Estimates, from a fitted model

Table. ML-estimated fundamental gap [eV].
NaAs 1.1
Cr2Rb2Rh2S10Zn3 1.3
Sr0.95Eu0.05Se 3.4
CoSn0.05Ge0.95O3 3.1
Ag2SrSiS3.96Se0.04 2.1
Cd0.985Zr0.015O 2.6
Pb0.02Cd0.98Cl2 5.9
Ag2ZnGeS4 2.5
Ge2Mg3 0.68
Si0.78Cu2Sn0.22S3 1.9
LaMgPO 2.1
Pb0.8Sr0.2Se 0.69
Rb2Ag2SnSe4 1.9
Li0.9Zn0.1Ge1.88Ga0.12N3 3.7
Pnma Gd0.882Nd0.098Eu0.01Tb0.01AlO3 6.9
Ni0.8Pt0.2S 0.14
K9Ga2Sb5 0.9
NbTl3ZnIn2Se8 1.7
Ag2Ga2Ge2Se9Sn 1.8
Ca0.96Zn0.04O 6.7
Ba2SrGa2As4 0.8
Ba2ErNbO6 3.8
Bi2CCl2 1.2
Na2Zn3Se4 2.8